Calculated results with some random noise added

According to approximate HSE, the N_O-Si_Hf associate in hafnon (hafnium silicate) has an ε(2-/3-) − E_v of 5.94 eV.